Estimated by a model fitted to DFT

film of ZrSi (010) on ScB12 (111); ML-predicted r²SCAN+rVV10; work of separation W_sep: 4 J/m²
Cmcm ScGe(111) on P63/mmc WB2(0001); ML-predicted r²SCAN+rVV10; work of separation W_sep: 3.8 J/m²
R-3c Ga2O3(0001) on P-3m1 BaMg2P2(0001); ML-predicted r²SCAN+rVV10; work of separation W_sep: 1.8 J/m²
film of Nb3Ge (110) on ThGe (100); ML-predicted r²SCAN+rVV10; work of separation W_sep: 2.8 J/m²
film of Ta4N5 (001) on BaS (100); ML-predicted r²SCAN+rVV10 (remark: this method failed a lab check: work of separation); work of separation W_sep: 1 J/m²
film of Ba4Sb2O (101) on AlGaN2 (110) [wurtzite (10-10)]; ML-predicted r²SCAN+rVV10; work of separation W_sep: 1.4 J/m²
Cd (0001)–NiSi (111) (MnP structure) interface; ML-predicted r²SCAN+rVV10 (remark: this method has passed no lab check, and failed one on pairs that react); work of separation W_sep: 1.6 J/m²
film of Ag2F (01-11) on HfC (100); ML-predicted r²SCAN+rVV10; work of separation W_sep: 1.9 J/m²
film of α-W (100) on BaNb7O9 (001); ML-predicted r²SCAN+rVV10; work of separation W_sep: 2.5 J/m²
film of hexagonal MoTe2 (0001) on KLaTe2 (0001); ML-predicted r²SCAN+rVV10; work of separation W_sep: 0.2 J/m²
Pt (111)–Sr-terminated SrZrO3 (101) (orthorhombic perovskite structure) interface; ML-predicted r²SCAN+rVV10 (remark: this method failed a lab check: a work of adhesion's change between two substrates); work of separation W_sep: 1.2 J/m²
film of Zn (0001) on SnF4 (001); ML-predicted r²SCAN+rVV10 (remark: this method failed a lab check: work of separation); work of separation W_sep: 0.4 J/m²
Cd (0001)–BeO (11−20) (wurtzite structure) interface; ML-predicted r²SCAN+rVV10 (remark: this method failed a lab check: a work of adhesion's change between two substrates); work of separation W_sep: 0.4 J/m²
film of GeS (100) on Tm2O2S (0001); ML-predicted r²SCAN+rVV10; work of separation W_sep: 0.6 J/m²
film of VIr3 (110) on Zr2Se (100); ML-predicted r²SCAN+rVV10; work of separation W_sep: 3.8 J/m²
Cmcm Zr3AlN(021) on C2/c BiO2(111); ML-predicted r²SCAN+rVV10 (remark: this method failed a lab check: work of separation); work of separation W_sep: 7.9 J/m²
Ga (010)–SrMoO4 (001) (scheelite structure) interface; ML-predicted r²SCAN+rVV10 (remark: this method failed a lab check: a work of adhesion's change between two substrates); work of separation W_sep: 0.3 J/m²
film of Pt2B (0001) on LiTaO3 (11-20); ML-predicted r²SCAN+rVV10 (remark: this method failed a lab check: work of separation); work of separation W_sep: 1.2 J/m²
film of TiSb2 (110) on Ni (110); ML-predicted r²SCAN+rVV10; work of separation W_sep: 3.1 J/m²
film of α-W (100) on Ga4GeO8 (001); ML-predicted r²SCAN+rVV10 (remark: this method failed a lab check: work of separation); work of separation W_sep: 3.4 J/m²
Im-3m Cs(100) on Cmcm CaPtO3(011); ML-predicted r²SCAN+rVV10 (remark: this method failed a lab check: work of separation); work of separation W_sep: 1.9 J/m²
film of Ta2Se3 (10-1) on TaSb2 (001); ML-predicted r²SCAN+rVV10; work of separation W_sep: 1.2 J/m²
film of Ti5Si3 (10-10) on WP2 (010); ML-predicted r²SCAN+rVV10; work of separation W_sep: 3.3 J/m²
film of VP (10-10) on AuSn (0001); ML-predicted r²SCAN+rVV10; work of separation W_sep: 1.9 J/m²
Pm-3m BaNbO3(111) on P6/mmm ThNi2(10-11); ML-predicted r²SCAN+rVV10; work of separation W_sep: 2.7 J/m²
film of Sm (0001) on Ho2O2Se (0001); ML-predicted r²SCAN+rVV10 (remark: this method failed a lab check: work of separation); work of separation W_sep: 2.2 J/m²
film of BaAg2 (011) on SrHg (110); ML-predicted r²SCAN+rVV10; work of separation W_sep: 1.1 J/m²
film of Zn (10-10) on HoMg (110); ML-predicted r²SCAN+rVV10; work of separation W_sep: 2.1 J/m²
P6/mmm YCo5(10-10) on I41/amd Sn(100); ML-predicted r²SCAN+rVV10; work of separation W_sep: 3.3 J/m²
Nb (110)–NiGe (210) (MnP structure) interface; ML-predicted r²SCAN+rVV10 (remark: this method has passed no lab check, and failed one on pairs that react); work of separation W_sep: 3.4 J/m²
film of Mg3NF3 (100) on KF (100); ML-predicted r²SCAN+rVV10; work of separation W_sep: 0.7 J/m²
film of Ir (111) on Pt3Ge2 (100); ML-predicted r²SCAN+rVV10; work of separation W_sep: 3.5 J/m²